crystal	functional	remark	W_sep [J m⁻²]
bilayer PbF4	ML-r2SCAN+rVV10	this method failed a lab check	0.44
ThPdV5 homobilayer	ML-r2SCAN+rVV10	this method failed a lab check	0.41
TaSe2Br2 homobilayer	ML-r2SCAN+rVV10	this method failed a lab check	0.23
Sb2SSe2 homobilayer	ML-r2SCAN+rVV10	this method failed a lab check	0.30